formula, method, remark, barrier height for holes going from the first layer to the second layer [eV]
In0.5Ga0.5P/Zn0.3125Cd0.6875S0.9375Se0.0625 on Cd0.375Mg0.625S0.125Se0.6875Te0.1875(001), ML-HSE06 with spin–orbit coupling, this method failed a lab check, 0.85
"ZnTe0.1875S0.8125/Ge0.59375Si0.40625 heterojunction, strained to GaAs (001)", ML-HSE06 with spin–orbit coupling, this method failed a lab check, -1.09
"In0.375Ga0.625As0.125Sb0.875/In0.375Al0.625As0.125Sb0.875 heterojunction, strained to GaSb (001)", ML-HSE06 with spin–orbit coupling, this method failed a lab check, 0.27
AlAs/In0.375Ga0.625As0.25P0.75 on GaAs(001), ML-HSE06 with spin–orbit coupling, this method failed a lab check, -0.25
"In0.1875Al0.75Ga0.0625As/MgS heterojunction, strained to Ge (110)", ML-HSE06 with spin–orbit coupling, this method failed a lab check, 2.47
"In0.0625Al0.125Ga0.8125N/MgO heterojunction, strained to Mg0.1875Hg0.8125O (0001)", ML-HSE06 with spin–orbit coupling, this method failed a lab check, 0.76
In0.625Al0.375As/InAs on In0.6875Ga0.3125As(001), ML-HSE06 with spin–orbit coupling, this method failed a lab check, -0.27
"Al0.3125In0.6875As/Al0.8125In0.1875As heterojunction, strained to GaSb (001)", ML-HSE06 with spin–orbit coupling, this method failed a lab check, 0.08
"Ge0.90625Si0.09375/Ge0.78125Si0.21875 heterojunction, strained to Si0.25Ge0.75 (001)", ML-HSE06 with spin–orbit coupling, this method failed a lab check, 0.13
In0.4375Al0.125Ga0.4375As/AlAs on GaAs(001), ML-HSE06 with spin–orbit coupling, this method failed a lab check, 0.66
GaAs/Al0.625Ga0.375As0.5625P0.4375 on GaAs(001), ML-HSE06 with spin–orbit coupling, this method failed a lab check, 0.51
"In0.375Ga0.625As0.8125P0.1875/MgTe0.0625Se0.9375 heterojunction, strained to In0.875Al0.125As (001)", ML-HSE06 with spin–orbit coupling, this method failed a lab check, 1.55